Estimated by a model fitted to DFT

surrogate DFT-HSE06 gives the Lu_Hf-La_Hf associate in o-HfO2 (Pca2_1, #29) a binding energy (positive if they attract) (La_Hf(+1) + Lu_Hf(0) → La_Hf–Lu_Hf(+1)) of 0.79 eV. surrogate DFT-HSE06 predicts that the Li_Al-Hf_Al associate in alpha-Al2O3 has a binding energy (positive if they attract) (Hf_Al(+1) + Li_Al(+1) → Hf_Al–Li_Al(+2)) of 0.08 eV. ML-DFT-r2SCAN gives As hopping between interstitial positions in rutile GeO2 (q=+1) a migration barrier of 0.91 eV. ML-predicted DFT-HSE06 predicts that the V_C-W_Si associate in 3C-SiC (F-43m, #216) has a binding energy (positive if they attract) (between neutral defects) of 3.03 eV.